Estimated by a model fitted to DFT

## Pm-3m VTc(111) on P63/mmc MnTe(0001)
ML-estimated r2SCAN+rVV10 results
remark: this method failed a lab check: work of separation
work per unit area to separate the interface into two free surfaces: 2.3 J/m2

## ZrC(100) [Fm$\bar{3}$m] on top of Y$_{2}$C$_{3}$(110) [I$\bar{4}$3d]
ML-estimated r2SCAN+rVV10 results
work per unit area to separate the interface into two free surfaces: 2.2 J/m2

## CdSe(10$\bar{1}$0) [P6$_{3}$mc] on top of BaMg$_{2}$As$_{2}$(10$\bar{1}$1) [P$\bar{3}$m1]
ML-estimated r2SCAN+rVV10 results
work per unit area to separate the interface into two free surfaces: 0.6 J/m2

## R32 Ni3S2(10-11) on Pm-3m YbIn(110)
ML-estimated r2SCAN+rVV10 results
work per unit area to separate the interface into two free surfaces: 1.9 J/m2

## V$_{3}$Ge(100) [Pm$\bar{3}$n] on top of Ni$_{2}$B(101) [I4/mcm]
ML-estimated r2SCAN+rVV10 results
work per unit area to separate the interface into two free surfaces: 4.3 J/m2

## RbO(011) [Immm] on top of Na$_{2}$PtO$_{2}$(001) [Immm]
ML-estimated r2SCAN+rVV10 results
work per unit area to separate the interface into two free surfaces: 0.6 J/m2

## P4/mmm SrNb4O6(001) on I4/mcm CuAl2(110)
ML-estimated r2SCAN+rVV10 results
work per unit area to separate the interface into two free surfaces: 1.5 J/m2

## HoHg(111) [Pm$\bar{3}$m] on top of ZnTe(111)A [F$\bar{4}$3m]
ML-estimated r2SCAN+rVV10 results
remark: this method failed a lab check: work of separation
work per unit area to separate the interface into two free surfaces: 1.8 J/m2